# Surrogate-model predictions

compound	symmetry	system	theory	remark	result
rhombohedral magnesium zirconate	R3c, rhombohedral	interstitial neon atom	an ML model of the study of a defect (r2SCAN, against HSE06's band edges)	further charges may be stable	defect's formation energy in mid-gap, under the growth that favours it 2.93 eV
C12H10Br3N2Sb	P4/n	(001) surface, from the bulk band edges	ML-r2SCAN+rVV10	-	ionization energy 5.93 eV
Zn3Ni20N6	Fm-3m	neutral N vacancy, N-rich	ML-r²SCAN	-	formation energy 0.34 eV
cubic Al(100)/monoclinic SrSiO₃(101̄)	-	-	ML-r2SCAN+rVV10	this method failed a lab check	work of separation 0.61 J/m²
triclinic Sr₂LaSe₃ (strontium lanthanum selenide)	P1̄, triclinic	-	ML-r2SCAN+rVV10	-	estimated band gap 0.00 eV
amorphous SiO₂/HfO₂ interface modified by an oxide layer of 50 at.% Ce and 50 at.% Sc on a cation basis	-	-	ML-r²SCAN	a learned potential made the glass; this method failed a lab check; the HfO2 is largely crystalline	threshold shift -0.382 V
monoclinic Mg₂Ge₃O₈	C2/m, monoclinic	-	ML-r²SCAN	-	static dielectric constant 9.1
(0001) hexagonal intermetallic Ag₃Sn surface	P6₃/mmc, hexagonal	-	ML-RPBE	-	adsorption energy of H by RPBE 0.33 eV